Machine-learning estimates, not calculations

formula & functional & remark & result \\
\hline
Os (0001) (P6$_{3}$/mmc) covered by ZrRu (110) (Pm$\bar{3}$m) & estimated r2SCAN+rVV10 & - & interface separation energy 4.91 J m⁻² \\
Fddd Ag2SeO4(001) on P-3m1 BaMg2P2(0001) & estimated r2SCAN+rVV10 & - & interface separation energy 1.28 J m⁻² \\
YCuS$_{2}$ (100) (Pnma) covered by SrHCl (001) (P4/nmm) & estimated r2SCAN+rVV10 & - & interface separation energy 0.48 J m⁻² \\
GdNbO$_{4}$ (010) (C2/c) covered by BaF$_{2}$ (111) (Fm$\bar{3}$m) & estimated r2SCAN+rVV10 & - & interface separation energy 0.76 J m⁻² \\
LaPd$_{3}$ (110) (Pm$\bar{3}$m) covered by SrSn (001) (Cmcm) & estimated r2SCAN+rVV10 & - & interface separation energy 2.22 J m⁻² \\
CaTiO$_{3}$ (100) (Pnma) covered by YPt$_{2}$ (110) (Fd$\bar{3}$m) & estimated r2SCAN+rVV10 & this method failed a lab check: work of separation & interface separation energy 1.89 J m⁻² \\
MgTa$_{2}$O$_{6}$ (100) (P4$_{2}$/mnm) covered by HgCdTe$_{2}$ (001) (P$\bar{4}$m2) [zincblende (100)] & estimated r2SCAN+rVV10 & - & interface separation energy 0.37 J m⁻² \\
TiSe$_{2}$ (0001) (P$\bar{3}$m1) covered by ScSi (001) (Cmcm) & estimated r2SCAN+rVV10 & - & interface separation energy 1.05 J m⁻² \\
K$_{2}$SiF$_{6}$ (111) (Fm$\bar{3}$m) covered by TiAl (101) (P4/mmm) & estimated r2SCAN+rVV10 & this method failed a lab check: work of separation & interface separation energy 0.3 J m⁻² \\
Pnma Rb2ZnCl4(001) on P-3m1 BaMg2Bi2(10-11) & estimated r2SCAN+rVV10 & - & interface separation energy 0.36 J m⁻² \\
Pm-3m TmMg(100) on Aem2 Ta3S2(010) & estimated r2SCAN+rVV10 & - & interface separation energy 2.07 J m⁻² \\
NaF (100) (Fm$\bar{3}$m) covered by AgCu$_{2}$PS$_{4}$ (010) (Pmn2$_{1}$) & estimated r2SCAN+rVV10 & - & interface separation energy 0.27 J m⁻² \\
BeO (11$\bar{2}$0) (P6$_{3}$mc) covered by LaZn (110) (Pm$\bar{3}$m) & estimated r2SCAN+rVV10 & this method failed a lab check: work of separation & interface separation energy 0.78 J m⁻² \\
Pm-3n V3Sb(100) on I4/mmm TiAl3(001) & estimated r2SCAN+rVV10 & - & interface separation energy 3.32 J m⁻² \\
FeSe$_{2}$ (010) (Pnnm) covered by YH$_{2}$ (111) (Fm$\bar{3}$m) & estimated r2SCAN+rVV10 & this method failed a lab check: work of separation & interface separation energy 1.57 J m⁻² \\
TcP$_{3}$ (100) (Pnma) covered by Cr$_{5}$B$_{3}$ (112) (I4/mcm) & estimated r2SCAN+rVV10 & this method failed a lab check: work of separation & interface separation energy 3.63 J m⁻² \\
Cu$_{3}$TaSe$_{4}$ (100) (P$\bar{4}$3m) covered by LiBr (100) (Fm$\bar{3}$m) & estimated r2SCAN+rVV10 & - & interface separation energy 0.58 J m⁻² \\
RuGa$_{2}$ (111) (Fddd) covered by ZrN (100) (Fm$\bar{3}$m) & estimated r2SCAN+rVV10 & this method failed a lab check: work of separation & interface separation energy 1.79 J m⁻² \\
I4/mmm Y2BiO2(101) on Pa-3 MgTe2(110) & estimated r2SCAN+rVV10 & this method failed a lab check: work of separation & interface separation energy 1.66 J m⁻² \\
Li (110) bonded to Ti-terminated Ti$_{2}$AlN (0001) (211 MAX type) & estimated r2SCAN+rVV10 & this method has passed no lab check, and failed one on pairs that react & work of interfacial separation per unit area 2.3 J m⁻² \\
Tl (0001) bonded to Si-terminated V$_{3}$Si (111) (A15 type) & estimated r2SCAN+rVV10 & this method has passed no lab check, and failed one on pairs that react & work of interfacial separation per unit area 1.78 J m⁻² \\
Mo$_{3}$Ga (111) (Pm$\bar{3}$n) covered by Nb$_{3}$Ge (100) (Pm$\bar{3}$n) & estimated r2SCAN+rVV10 & - & interface separation energy 4.68 J m⁻² \\
Be (10$\bar{1}$1) (P6$_{3}$/mmc) covered by BaPd (010) (Cmcm) & estimated r2SCAN+rVV10 & - & interface separation energy 1.24 J m⁻² \\
LaGaO$_{3}$ (110) (Pnma) covered by LaRh$_{2}$ (111) (Fd$\bar{3}$m) & estimated r2SCAN+rVV10 & this method failed a lab check: work of separation & interface separation energy 2.25 J m⁻² \\